Approximate values from a learned model for materials that may not exist (not simulated directly).

Within ML-HSE06, interstitial H in majindeite (Mg2Mo3O8) (remark: further charges may be stable) is found to have a transition level ε(+/0) measured from the VBM of 1.71 eV.
Within ML-HSE06, Ni on Lu's site in Lu2Ti4O11 (C2/c) (remark: further charges may be stable) is found to have a transition level ε(+/0) measured from the VBM of 0.75 eV.
P vacancy in NP4 (P-1) was studied in ML-DD-RSH-CAM (remark: further charges may be stable), where its transition level ε(+/0) measured from the VBM equals 0.20 eV.
Within ML-r2SCAN with HSE06 band edges, Cd-site Pd in CdO4Rh2 (Fd-3m) (remark: further charges may be stable) is found to have a transition level ε(+/0) measured from the VBM of 0.78 eV.
Sn-site Nb in Ge2Se3Sn (Imma) was studied in ML-HSE06 (remark: further charges may be stable), where its transition level ε(+/0) measured from the VBM equals 0.11 eV.
A Ga vacancy in GaIn2P3 (Ima2) was studied in ML-r2SCAN+rVV10 with HSE06 band edges (remark: further charges may be stable), where its transition level ε(+/0) measured from the VBM equals 1.05 eV.
A Te vacancy in BeSn9Sr3Te13 (Imm2) was studied in ML-HSE06 (remark: further charges may be stable), where its transition level ε(+/0) measured from the VBM equals 0.39 eV.
A N vacancy in AsF2N (Cmc2_1) was studied in ML-r2SCAN+rVV10 with HSE06 band edges (remark: further charges may be stable), where its transition level ε(+/0) measured from the VBM equals 2.62 eV.